ML estimates (not simulated directly).

According to ML-r2SCAN+U, Li4MnCl6Mg (space group I-4m2) has an electron mass (in the ab plane) of 5.0 m_e.